Machine-learning estimates, not calculations

According to ML-r2SCAN+rVV10, ScRh3 (111) [Pm-3m] on Rb2Se (111) [Fm-3m] (remark: this method failed a lab check: work of separation) has a separation work of 0.86 J/m2.
At the ML-r2SCAN+rVV10 level, P63/mmc Ho(0001) on P63/mmc GaS(0001) (remark: this method failed a lab check: work of separation) shows a separation work of 1.92 J/m2.
At the ML-r2SCAN+rVV10 level, Fddd TiGe2(001) on Fd-3m LiGa(111) shows a separation work of 1.26 J/m2.
At the ML-r2SCAN+rVV10 level, LaZn (110) [Pm-3m] on YPt2 (111) [Fd-3m] shows a separation work of 3.02 J/m2.
At the ML-r2SCAN+rVV10 level, Li (110) [Im-3m] on Ni2B (110) [I4/mcm] shows a separation work of 2.86 J/m2.
According to ML-r2SCAN+rVV10, TaTe2 (20-1) [C2/m] on Th (110) [Fm-3m] has a separation work of 1.7 J/m2.
According to ML-r2SCAN+rVV10, Mg (10-11) [P6_3/mmc] on Al (100) [Fm-3m] has a separation work of 1.66 J/m2.
According to ML-r2SCAN+rVV10, Mo5Si3 (100) [I4/mcm] on ZrGeO4 (001) [I4_1/a] (remark: this method failed a lab check: work of separation) has a separation work of 1.6 J/m2.
According to ML-r2SCAN+rVV10, MnF2 (101) [P4_2/mnm] on LaBO3 (011) [Pnma] has a separation work of 0.83 J/m2.
At the ML-r2SCAN+rVV10 level, Ti5Si3 (0001) [P6_3/mcm] on Ge2As2Te5 (0001) [P-3m1] (remark: this method failed a lab check: work of separation) shows a separation work of 2.41 J/m2.
At the ML-r2SCAN+rVV10 level, Fm-3m NbN(100) on P6/mmm HfB2(0001) shows a separation work of 3.73 J/m2.
At the ML-r2SCAN+rVV10 level, Os (0001) on a Mo-ended cubic perovskite-structured SrMoO3 (001) substrate (remark: this method has passed no lab check, and failed one on pairs that react) shows an ideal work of separation (W_sep) of 2.93 J/m2.
At the ML-r2SCAN+rVV10 level, SrZrO3 (110) [Pm-3m] on GeO2 (110) [P4_2/mnm] shows a separation work of 1.17 J/m2.
According to ML-r2SCAN+rVV10, ScSb (100) [Fm-3m] on C (0001) [P6_3/mmc] has a separation work of 0.34 J/m2.
According to ML-r2SCAN+rVV10, TlErS2 (0001) [R-3m] on Bi2O2Te (112) [I4/mmm] has a separation work of 0.32 J/m2.
According to ML-r2SCAN+rVV10, Cmcm ZrSi(001) on P-3m1 Tm2O2S(0001) (remark: this method failed a lab check: work of separation) has a separation work of 1.85 J/m2.
At the ML-r2SCAN+rVV10 level, SrPd2 (100) [Fd-3m] on Zr5Te4 (100) [I4/m] shows a separation work of 1.19 J/m2.
According to ML-r2SCAN+rVV10, Cu3VSe4 (100) [P-43m] on MgAl2O4 (100) [Fd-3m] has a separation work of 0.8 J/m2.
According to ML-r2SCAN+rVV10, Zr9S2 (001) [I4_1/amd] on PaN (100) [Fm-3m] has a separation work of 2.46 J/m2.
At the ML-r2SCAN+rVV10 level, ZrRh3 (110) [Pm-3m] on TiB2 (0001) [P6/mmm] shows a separation work of 5.94 J/m2.
According to ML-r2SCAN+rVV10, IrGe4 (0001) [P3_121] on PtSn2 (111) [Fm-3m] has a separation work of 1.62 J/m2.
According to ML-r2SCAN+rVV10, SrMg2As2 (0001) [P-3m1] on Pd3P2S8 (0001) [P-3m1] has a separation work of 0.23 J/m2.
At the ML-r2SCAN+rVV10 level, IrGe4 (10-11) [P3_121] on KLaS2 (10-14) [R-3m] (remark: this method failed a lab check: work of separation) shows a separation work of 0.69 J/m2.
At the ML-r2SCAN+rVV10 level, ZrSiO4 (110) [I4_1/amd] on BeSiN2 (100) [Pna2_1] shows a separation work of 1.06 J/m2.